Machine-learning estimates, not calculations

crystal	method	work of interfacial separation [J/m2]
P-3m1 Ta2C(01-11) on Fd-3m NdPt2(110)	ML-r2SCAN+rVV10	3.5